Read every value below as a machine-learned estimate of what the stated method would give, not as a calculation or measurement. Some random noise has been added.

Result for the sulfur-hydrogen pair (S_{i}–H_{F}) in cubic CaF2, ML-HSE06 level, association energy for neutral pair from neutral constituents (isolated defects minus complex): about 3.83 eV.
The predicted work of separation (relaxed separated slabs minus the joined interface, per unit area, with the impurity on its preferred side) for the interface between Ce(111) and TiSi2(111) (C54 structure) containing an amount of phosphorus equivalent to 1.14 ML (remark: this method has passed no lab check, and failed one on pairs that react), using ML-r2SCAN+rVV10, is about 0.91 J/m^2.
The ML-HSE06 value of the association energy (neutral pair from neutral constituents, positive means attraction) for a nearest-neighbor $\mathrm{Re_{Ge}}$–$\mathrm{Ga_{Si}}$ pair in zinc-blende SiGe (atomically ordered alloy) is -0.1 eV.
The ML-HSE06 functional places the E_bind for neutral pair from neutral constituents (energy released on pairing) for a Fe interstitial defect next to a vanadium interstitial defect in zinc-blende Si0.5Ge0.5 (an ordered alloy) at 1.6 eV.
For the interface segregation energy (lowest-energy interface site minus semiconductor bulk site) of interstitial hafnium at the boundary between Si(001) and a film of Mo2B (remark: an idealized interface), ML-r2SCAN yields about -2.50 eV.
For zinc on the Si sublattice at an interface site in the Rh2Ge/SiGe(001) stack (remark: an idealized interface), we find the ML-r2SCAN best-site segregation energy (interface minus semiconductor interior) to be -1.0 eV.
What does ML-r2SCAN give for the interfacial segregation energy (energy at the preferred interface site, taking the semiconductor interior as zero) of interstitial manganese placed at the amorphous Al0.6Si0.4O1.7-on-Si(001) interface (remark: an idealized interface; a learned potential made the glass)? 0.8 eV.
